# Values estimated by a neural network for real and hypothetical materials (not first-principles results)

We ran ML-RPBE on the (110) face of Mn2RhIn (P4/mmm) and found that its ΔE_C (RPBE) is 2.20 eV.